Compound, Space group, Functional, Estimated E_gap [eV]
BiMg2O2(SbO4), Cmcm, ML-r2SCAN, 3.50